Estimates for ideal, clean interfaces

Cmcm HfGe2(010) on P-3m1 La2O2S(01-11) by ML-predicted r2SCAN+rVV10 (remark: this method failed a lab check: work of separation) -> interfacial work of separation 1 J/m²
R-3m B(01-12) on P4/nmm LiOH(001) by ML-predicted r2SCAN+rVV10 -> interfacial work of separation 1.3 J/m²
Pd-terminated delafossite-structured PdCoO2(0001)/CuZn(110) interface by ML-predicted r2SCAN+rVV10 (remark: this method has passed no lab check, and failed one on pairs that react) -> interfacial work of separation 4.3 J/m²
Pnma Ni3B(001) on Im-3m Ta(110) by ML-predicted r2SCAN+rVV10 -> interfacial work of separation 5.2 J/m²
Fm-3m CaS(100) on Pnnm InS(100) by ML-predicted r2SCAN+rVV10 -> interfacial work of separation 0.5 J/m²
TaP(103)/HfB2(10-11) interface by ML-predicted r2SCAN+rVV10 -> interfacial work of separation 2.8 J/m²
P42/nmc ZrO2(100) on P3121 Te(10-10) by ML-predicted r2SCAN+rVV10 -> interfacial work of separation 0.3 J/m²
ZnSnAs2(110)/ZnSe(110) interface by ML-predicted r2SCAN+rVV10 -> interfacial work of separation 1.2 J/m²
Pnnm PtGe2(110) on Pm-3m PdCu3(110) by ML-predicted r2SCAN+rVV10 -> interfacial work of separation 2.8 J/m²
P4/mmm CuAu(001) on Im-3m Nb(100) by ML-predicted r2SCAN+rVV10 -> interfacial work of separation 4 J/m²
Fe3Si(100)/BaSnO3(100) interface by ML-predicted r2SCAN+rVV10 (remark: this method failed a lab check: work of separation) -> interfacial work of separation 3.2 J/m²
TaIr3(110)/Cu3TaS4(110) interface by ML-predicted r2SCAN+rVV10 (remark: this method failed a lab check: work of separation) -> interfacial work of separation 2.4 J/m²